Machine-learning estimates, not calculations

| formula | method | work per unit area to separate the interface into two free surfaces [J m-2] |
|---|---|---|
| Fm-3m HfN(100) on Pm-3m AuZn(110) | ML-r2SCAN+rVV10 | 2.17 |